Machine-learning estimates, not calculations

## MnTiO₃(0001)/wurtzite CuI(0001)B stack
ML-r2SCAN+rVV10 results
ideal work of separation (W_sep): 0.47 J/m²

## Sr₃V₂O₈(01-15)/CuInSe₂(101) stack
ML-r2SCAN+rVV10 results
ideal work of separation (W_sep): 0.64 J/m²

## Ni₃Sn₄(001)/Na(110) stack
ML-r2SCAN+rVV10 results
ideal work of separation (W_sep): 1.14 J/m²

## A15 W(100)/SrSi₆N₈(010) stack
ML-r2SCAN+rVV10 results
remark: this method failed a lab check: work of separation
ideal work of separation (W_sep): 3.46 J/m²

## ErMg(110)/BaAu₂P₄(001) stack
ML-r2SCAN+rVV10 results
remark: this method failed a lab check: work of separation
ideal work of separation (W_sep): 2.62 J/m²

## MoC(10-10)/BAs(110) stack
ML-r2SCAN+rVV10 results
remark: this method failed a lab check: work of separation
ideal work of separation (W_sep): 2.73 J/m²

## Sn(110)/MgAu(111) stack
ML-r2SCAN+rVV10 results
ideal work of separation (W_sep): 1.59 J/m²

## Ta₂N(11-2-1)/FeF₂(101) stack
ML-r2SCAN+rVV10 results
remark: this method failed a lab check: work of separation
ideal work of separation (W_sep): 2.08 J/m²

## LaSb(100)/K₂S₃(010) stack
ML-r2SCAN+rVV10 results
remark: this method failed a lab check: work of separation
ideal work of separation (W_sep): 0.51 J/m²

## HfB₂(10-11)/RbNdSe₂(10-14) stack
ML-r2SCAN+rVV10 results
remark: this method failed a lab check: work of separation
ideal work of separation (W_sep): 1.17 J/m²

## Fd-3m LaRu2(110) on Pm-3m ZrRh3(110)
ML-r2SCAN+rVV10 results
ideal work of separation (W_sep): 4.57 J/m²

## W₅Si₃(101)/Si₂N₂O(110) stack
ML-r2SCAN+rVV10 results
remark: this method failed a lab check: work of separation
ideal work of separation (W_sep): 2.71 J/m²

## PtSi(100)/SrF₂(111) stack
ML-r2SCAN+rVV10 results
remark: this method failed a lab check: work of separation
ideal work of separation (W_sep): 0.68 J/m²

## Na(110)/Mo₂B(211) stack
ML-r2SCAN+rVV10 results
ideal work of separation (W_sep): 1.43 J/m²

## Sm(0001)/NbSi₂(0001) stack
ML-r2SCAN+rVV10 results
ideal work of separation (W_sep): 3.13 J/m²

## ZrIr₃(110)/Ta₂AlC(0001) stack
ML-r2SCAN+rVV10 results
ideal work of separation (W_sep): 6.4 J/m²

## TiGa₃(001)/Ba₃TiS₅(001) stack
ML-r2SCAN+rVV10 results
remark: this method failed a lab check: work of separation
ideal work of separation (W_sep): 1.01 J/m²

## Fm-3m ZrN(100) on P-421m BaTe3(100)
ML-r2SCAN+rVV10 results
remark: this method failed a lab check: work of separation
ideal work of separation (W_sep): 1.25 J/m²

## WB(112)/AuSn(10-11) stack
ML-r2SCAN+rVV10 results
ideal work of separation (W_sep): 2.03 J/m²

## LaSb(100)/SrSi₆N₈(100) stack
ML-r2SCAN+rVV10 results
remark: this method failed a lab check: work of separation
ideal work of separation (W_sep): 1.99 J/m²

## Pt(110)/RhTe(10-10) stack
ML-r2SCAN+rVV10 results
ideal work of separation (W_sep): 2.48 J/m²

## Pd₂Si(0001)/SrPd₅(10-10) stack
ML-r2SCAN+rVV10 results
ideal work of separation (W_sep): 3.34 J/m²

## LiPb(10-11)/In(101) stack
ML-r2SCAN+rVV10 results
ideal work of separation (W_sep): 0.98 J/m²

## P63/mmc Co(10-10) on Fm-3m LaSb(100)
ML-r2SCAN+rVV10 results
ideal work of separation (W_sep): 2.28 J/m²

## Os(0001) deposited on Ti-terminated orthorhombic perovskite-type CaTiO₃(010)
ML-r2SCAN+rVV10 results
remark: this method failed a lab check: a work of adhesion's change between two substrates
separation work: 1.67 J/m²

## β-Co(110)/ZnAl₂S₄(110) stack
ML-r2SCAN+rVV10 results
remark: this method failed a lab check: work of separation
ideal work of separation (W_sep): 1.87 J/m²

## Rh(111)/hexagonal La(0001) stack
ML-r2SCAN+rVV10 results
ideal work of separation (W_sep): 4.37 J/m²

## Zr(0001) deposited on baryte-type BaSO₄(100)
ML-r2SCAN+rVV10 results
remark: this method failed a lab check: a work of adhesion's change between two substrates
separation work: 1.15 J/m²

## P4/mmm BaNb4O6(100) on Pm-3m LaZn(100)
ML-r2SCAN+rVV10 results
ideal work of separation (W_sep): 2.34 J/m²

## TaRu(101)/VTc(111) stack
ML-r2SCAN+rVV10 results
ideal work of separation (W_sep): 4.62 J/m²

## I4/mmm WSi2(001) on P63/mmc Ti2GaC(0001)
ML-r2SCAN+rVV10 results
ideal work of separation (W_sep): 4.84 J/m²

## KSmS₂(0001)/Bi₂O₂Te(112) stack
ML-r2SCAN+rVV10 results
ideal work of separation (W_sep): 0.46 J/m²